A fitted model's guesses for possibly hypothetical materials

ML-r2SCAN+U run on tetragonal Sr2GeZrO6 (space group I4/m, No. 87) finished: mh = 2.01 m_0